Neural-network predictions for possibly hypothetical materials

orthorhombic CrGaZnO4 (Imma)
functional: ML-r²SCAN+U
minimum lattice thermal conductivity: 1.76 W/(m K)

orthorhombic Lu2Sr2O5 (Ima2)
functional: ML-r²SCAN+U
elastic constant (C66): 52.9 GPa

Ni2Se3O8 (C2/c), (110) surface, from the bulk band edges
functional: ML-HSE06
electron affinity: 2.73 eV

KAg3TiTe4 (P-43m)
functional: ML-r2SCAN
Young's modulus: 18.8 GPa

titanium(0001) on tantalum hemicarbide (01−11)
functional: ML-r²SCAN+rVV10
remark: this method failed a lab check
work of adhesion (at most twice the metal's surface energy): 4.71 J/m²

Sr2Pd2Ca (C2/c)
functional: ML-r²SCAN+rVV10
permittivity at 633 nm (ε1): -4.8

monoclinic Sn2(PO4)Cl (stannous chlorophosphate) (P21)
functional: ML-r²SCAN+rVV10
volume: 17.4 Å³ per atom

monoclinic VLiF6 (P21)
functional: ML-r²SCAN+U
mean sound speed: 2.38 km/s

orthorhombic SnMgSc2 (Pmm2)
functional: ML-r2SCAN
resistivity times mean free path: 21.4 ×10⁻¹⁶ Ω m²

Na2Se5 (P212121)
functional: ML-r²SCAN+rVV10
vibrational free energy (1000 K): -482 meV/atom

orthorhombic Mn2BaSb2 (Fddd)
functional: ML-r2SCAN
log moment slope with log volume: 0.27

rhombohedral Cu2GaZn8B3 (R-3m)
functional: ML-r2SCAN
interband ε2 (0.5 eV): 76

AsOF3 (P212121)
functional: ML-r²SCAN+SOC
valence spin splitting: 0.00 meV

triclinic C15H15MnV4O5 (P-1)
functional: ML-r²SCAN+rVV10
volume: 9.91 Å³ per atom

hexagonal TiScPSb (P-6m2)
functional: ML-r2SCAN
mean interband ε2 from 800 to 2500 nm: 25.2

monoclinic Pd5Cu12Ga4 (C2/m)
functional: ML-r2SCAN
spin polarisation at Fermi level: -4 %